Approximate values: calculated results with some random noise added.

Within the approximate r²SCAN+rVV10 with HSE06 band edges approximation, the band offset VBM(GaTe) − VBM(Bi2Te2Se) for Bi2Te2Se on GaTe (remark: this method failed a lab check: barrier for holes) takes the value about -0.1 eV.
We consider the C_As–V_As center in zinc-blende GaAs (F-43m) (remark: v_As can rearrange into a lower defect), for which the approximate HSE06 pairing energy for neutral defects (> 0 is attractive) is 1.70 eV.
The approximate HSE06 + SOC value of the ΔSBH for electrons for B for Si in plane 4 (site 1, with 4 Si as neighbours) at a contact of amorphous Ti0.50Si0.50 on Si, sample 26 is 0.7 eV.
Estimated 2D migration barrier in the (0 0 1) plane for B migration by the interstitial mechanism in InGaAs2 (P-4m2, ordered zinc-blende, charge +1) (approximate r²SCAN): 0.78 eV.
With exchange and correlation described by approximate PBE0, the E(+1/0) - E_VBM for the C_Si–V_N center in β-Si3N4 (remark: C_Si–v_N can rearrange into a lower defect) is 3.58 eV.
In the case of a MgSe (100)/CsAu (100) junction, the band offset VBM(MgSe) − VBM(CsAu) from approximate r²SCAN+rVV10 with HSE06 band edges is about -0.16 eV.
Checked the approximate r²SCAN ΔE relative to the closest pair (lowest found, q = +2, d = 5.55 Å) for P on Si's site next to P on Si's site in zinc-blende SiGe (F-43m, an ordered alloy) (remark: P_Si–P_Si(+2) can rearrange into a lower defect; P_Si–P_Si can rearrange into a lower defect) and got 0.00 eV.
Note that the approximate r²SCAN+rVV10 with HSE06 band edges band offset VBM(Sb2Te2Se) − VBM(CdCl2) for 1L-CdCl2/1L-Sb2Te2Se (remark: this method failed a lab check: barrier for holes) is 3.76 eV.
Approximate r²SCAN | diffusion of the S_O-V_O complex in wurtzite ZnO (doubly positive) | 2D migration barrier in the (0 0 1) plane | 1.75 eV
Based on approximate HSE06, the pairing energy for Fermi level at the host's own trapped hole's level (> 0 is attractive) for the V_Ca–F_i center in CaF2 (Fm-3m) (remark: the host may rearrange around v_Ca–F_i(+2); the host may rearrange around v_Ca(+1); a lower state of v_Ca(+1) may be missing; the host may rearrange around F_i(+1)) is estimated at 0.72 eV.
In the case of Ge on Zr's site next to Nb on Zr's site in monoclinic ZrO2 (P21/c), the pairing energy for Ge_Zr′′ + Nb_Zr′ → (Ge_Zr-Nb_Zr)′′′ (> 0 is attractive) from approximate HSE06 is about -0.59 eV.
Applied to Ta interstitial migration in corundum Al2O3 (doubly positive, unpaired electrons: 1), approximate HSE06 gives the migration barrier along [0 0 1] as 2.8 eV.
Approximate HSE06 puts the pairing energy for neutral defects (> 0 is attractive) for N on O's site next to Ti on In's site in bixbyite In2O3 (Ia-3) at 1.17 eV.
Applied to Ca on Ga's site next to a vacancy of Ga in beta-Ga2O3 (C2/m) (remark: Ca_Ga–v_Ga(0) can rearrange into a lower defect; Ca_Ga–v_Ga can rearrange into a lower defect; v_Ga can rearrange into a lower defect), approximate HSE06 gives the pairing energy for neutral defects (> 0 is attractive) as 2.21 eV.
What does approximate r²SCAN+rVV10 give for the W_sep of I-42d ZnCN2(110) on Pnma YCuS2(100)? about 0.82 J/m².
Method: approximate r²SCAN; property: change in the band offsets of Si0.5Ge0.5 relative to Si; structure: Pb in place of Ge or Si at the interface of Si0.5Ge0.5 on Si(001) (0.84×10¹⁴ per cm²) (remark: the alloy is an ordered stand-in); value: 0.0 eV.
